Surrogate-model predictions for real and hypothetical materials (not simulated directly)

ML-r²SCAN, against HSE06's band edges predicts that a Bi substitutional on S (BiS) in hexagonal CuSCN (P6₃mc) has a deepest defect level measured from the nearest band edge of 1.27 eV. ML-r²SCAN+rVV10, against HSE06's band edges predicts that a Li interstitial (Liᵢ) in monoclinic As₂Se₂S (C2/m) has a deepest defect level measured from the nearest band edge of 0.159 eV. ML-r²SCAN, against HSE06's band edges predicts that a H interstitial (Hᵢ) in orthorhombic InLa₃O₆ (Cmc2₁) has a deepest defect level measured from the nearest band edge of 0.99 eV. ML-r²SCAN, against HSE06's band edges gives an Os substitutional on vanadium (Os_V) in cubic V₂TiO₇ (Pa-3) a deepest defect level measured from the nearest band edge of 1.11 eV. ML-r²SCAN, against HSE06's band edges gives a Fe substitutional on In (FeIn) in orthorhombic AlInN₂ (Pna2₁) a deepest defect level measured from the nearest band edge of 0.75 eV. ML-r²SCAN, against HSE06's band edges predicts that a K substitutional on Sr (KSr) in orthorhombic SrO₃ (Aea2) has a deepest defect level measured from the nearest band edge of 1.49 eV. ML-r²SCAN+rVV10, against HSE06's band edges gives a H interstitial (Hᵢ) in rhombohedral AlZnSbTe (R3m) a deepest defect level measured from the nearest band edge of 0.81 eV. ML-r²SCAN, against HSE06's band edges gives a Cl interstitial (Clᵢ) in orthorhombic W₃Sc₂O₁₂ a deepest defect level measured from the nearest band edge of 2.11 eV. ML-r²SCAN, against HSE06's band edges predicts that a Zn interstitial (Znᵢ) in tetragonal Bi₄Sr₉Ba₃I₆Br₆ (P4/mmm) has a deepest defect level measured from the nearest band edge of 0.52 eV. ML-r²SCAN, against HSE06's band edges predicts that the Li vacancy (Vac_Li) in triclinic V₂NbTaLi₄O₁₂ (P-1) has a deepest defect level measured from the nearest band edge of 1.14 eV. ML-r²SCAN+rVV10, against HSE06's band edges gives a Bi substitutional on Se (BiSe) in tetragonal Ca₂TeSe (P-4m2) a deepest defect level measured from the nearest band edge of 1.41 eV. ML-r²SCAN+rVV10, against HSE06's band edges predicts that an Al interstitial (Alᵢ) in monoclinic Ag₂TlLi₃O₆ (C2/m) has a deepest defect level measured from the nearest band edge of 0.98 eV. ML-r²SCAN, against HSE06's band edges predicts that interstitial H in BaTiO3 (Amm2) has a deepest defect level measured from the nearest band edge of 0.330 eV. ML-r²SCAN, against HSE06's band edges predicts that a F interstitial (Fᵢ) in orthorhombic Zr₃LaBa₂AsO₈ (Pmma) has a deepest defect level measured from the nearest band edge of 0.414 eV. ML-r²SCAN, against HSE06's band edges gives a H interstitial (Hᵢ) in monoclinic Bi₂Si₂O₇ (C2/m) a deepest defect level measured from the nearest band edge of 0.78 eV. ML-r²SCAN+rVV10, against HSE06's band edges predicts that a Cs interstitial (Csᵢ) in orthorhombic In₄Se₃S₃ (Pmc2₁) has a deepest defect level measured from the nearest band edge of 0.235 eV.